Q: What does ML-r2SCAN give for Sr<sub>3</sub>SnO<sub>4</sub> (space group Cm) (at 300 K)?
A: The frequency below which heat is carried (90%) is 142 cm-1.